Estimates, from a fitted model

# ML-estimated formation enthalpy [eV/atom]; ML-estimated volume per atom [Å³]
Zr0.92U0.08H1.96 is -0.56 9.48
BO6UY is -3.34 12.80
Y2.94Th0.06Nd5O12 is -3.81 15.82
NpNi3 is -0.28 14.20
BrNTh is -2.23 21.6
U5Sb3 is -0.52 26.8
F6NaPuRb2 is -3.48 17.90
Th0.7Zr0.3H1.96 is -0.64 11.96
HLi7SSe12U3 is -1.23 23.4
neptunium diantimonide (NpSb2) is -0.66 26.8
S5TeU is -0.77 25.0
PuS2 is -1.86 20.7
HfO5U is -3.45 14.16
Cs2S4U is -1.60 32.7
O3Th2 is -3.73 15.88
HgO3Pu is -2.30 14.91
O6Sn2Th is -2.71 13.49
NpS2 is -1.84 20.6
uranium monosilicide (USi) is -0.44 20.2
UBe3Sb4 is -0.25 20.8
AuO6PaSr2 is -2.81 14.52
SrS4U is -1.76 23.7
U1.5Ti1.5O6 is -3.53 12.50
Er2O12U3 is -3.50 14.51
AmAs [Fm-3m, no. 225] is -1.47 25.5
As5ErU2 is -1.04 21.3
GeH4O10U2 [Fddd, no. 70] is -2.24 12.84
K2ThGe3O9 is -2.48 15.82
Np2S5 is -1.55 20.9
Al3Th5 is -0.36 27.8
Ga4U is -0.35 19.24
Np0.2955Ta0.6895S2 is -1.37 20.6